Values estimated by a neural network for real and hypothetical materials.

nordenskiöldine (CaSn(BO3)2), Br at the O position by ML-HSE06 (remark: further charges may be stable) → (0/−) thermodynamic transition level above the valence band edge 4.90 eV